Properties predicted by machine learning for real and hypothetical materials (not first-principles results).

Crystal	Symmetry	Method	Density-of-states mass m$_{d}$* for holes [m_e]
WSeS	P-3m1, trigonal	ML-r²SCAN+rVV10	0.81
SrNpPd2Sb2	I-42d	ML-r2SCAN meta-GGA	1.51
Rb$_{2}$Bi$_{2}$ThTe$_{6}$	C2/m, monoclinic	ML-r²SCAN+rVV10	3.38
ScI$_{2}$Cl	C2/m, monoclinic	ML-r²SCAN+rVV10	1.35